These calculated values have been blurred a little, so none is exact

## monoclinic HfO2, S on O's site next to interstitial H
approximate HSE06 results
remark: S_O–H_i(+7) is lower with its parts further apart; S_O–H_i(+7) may not be converged; the host may rearrange around S_O(+6); S_O(+6) may not be converged; a level of S_O–H_i may be missing
binding energy (positive if they attract) (S_O(+6) + H_i(+1) → S_O–H_i(+7)): -1.29 eV

## diamond cubic Si (Fd-3m), Ga on Si's site next to Zn on Si's site
approximate HSE06 results
binding energy (attraction positive) for Ga_Si(-1) + Zn_Si(+1) → Ga_Si–Zn_Si(0): 1.36 eV